# A fitted model's guesses for known or invented materials

We ran ML-r2SCAN on CoSc<sub>5</sub>Te<sub>4</sub> (P4/mmm, no. 123) and found that its CIELAB lightness is 65.2.
When Co6AsP (Amm2) is calculated with ML-r2SCAN, the CIELAB lightness is 80.2.
When Rh<sub>3</sub>RuP<sub>3</sub> (Pnma, no. 62) is calculated with ML-r2SCAN, the CIELAB lightness is 76.3.
We ran ML-r2SCAN on MnAu3 (P4/mmm) and found that its CIELAB lightness is 79.6.
When RhPt<sub>4</sub>La<sub>2</sub>Si<sub>3</sub> (P-4m2, no. 115) is calculated with ML-r2SCAN, the CIELAB lightness is 75.1.
When CoAgBi4Te6 (P-4m2) is calculated with ML-r2SCAN+rVV10, the CIELAB lightness is 82.5.
We ran ML-r2SCAN on PdPtBa2 (P63/mmc) and found that its CIELAB lightness is 65.8.
We ran ML-r2SCAN on ordered Ba<sub>0.5</sub>Sr<sub>0.5</sub>In<sub>2</sub> (P-1, no. 2) and found that its CIELAB lightness is 81.9.
When Ru<sub>2</sub>Zr<sub>8</sub>N<sub>5</sub> (P4/nmm, no. 129) is calculated with ML-r2SCAN, the CIELAB lightness is 75.8.
We ran ML-r2SCAN on Rh<sub>4</sub>Bi<sub>2</sub>Ag<sub>3</sub>InLa<sub>2</sub> (P4mm, no. 99) and found that its CIELAB lightness is 76.2.
When Ru<sub>4</sub>Hf<sub>3</sub>Ge (Pmmm, no. 47) is calculated with ML-r2SCAN, the CIELAB lightness is 75.3.
We ran ML-r2SCAN on PtY<sub>2</sub>Si (P2<sub>1</sub>/m, no. 11) and found that its CIELAB lightness is 76.7.
When Mn<sub>2</sub>TaMg<sub>3</sub>N<sub>6</sub> (C2/m, no. 12) is calculated with ML-r2SCAN, the CIELAB lightness is 61.1.
When Sn<sub>6</sub>AgInSc<sub>3</sub>HfBa<sub>2</sub> (Cm, no. 8) is calculated with ML-r2SCAN, the CIELAB lightness is 75.7.
When FeCoP2 (P3m1) is calculated with ML-r2SCAN, the CIELAB lightness is 75.0.
When Pt<sub>7</sub>Pd<sub>5</sub>Ni<sub>10</sub> (P4/mmm, no. 123) is calculated with ML-r2SCAN, the CIELAB lightness is 86.6.
We ran ML-r2SCAN on PtIr<sub>2</sub>W (Ama2, no. 40) and found that its CIELAB lightness is 81.0.
We ran ML-r2SCAN+rVV10 on ScBr (R-3m, no. 166) and found that its CIELAB lightness is 60.9.
We ran ML-r2SCAN on Ba18In3Ga2Co8Ag7 (F-43m) and found that its CIELAB lightness is 75.7.
When ZnNi<sub>3</sub>Ca<sub>4</sub> (P4/mmm, no. 123) is calculated with ML-r2SCAN, the CIELAB lightness is 79.5.
When RhSc<sub>2</sub>N<sub>2</sub> (I4/mmm, no. 139) is calculated with ML-r2SCAN, the CIELAB lightness is 66.6.
We ran ML-r2SCAN+rVV10 on Y2AlPtAu2 (R3m) and found that its CIELAB lightness is 76.7.
We ran ML-r2SCAN on La<sub>7</sub>Ti<sub>2</sub>B<sub>9</sub>Rh<sub>7</sub>N<sub>8</sub> (Imma, no. 74) and found that its CIELAB lightness is 70.2.
We ran ML-r2SCAN on AlOsFe<sub>2</sub> (P4/nmm, no. 129) and found that its CIELAB lightness is 79.1.